Machine-learning estimates for known or invented materials:

According to ML-r2SCAN+rVV10, an Au$_2$O$_3$(010)/Sr$_2$Sn(001) stack (remark: this method failed a lab check) has a work of separation of 4.05 J/m². According to ML-DFT-r2SCAN, LiGeO(OH)3 (R-3) has an electronic permittivity of 2.49.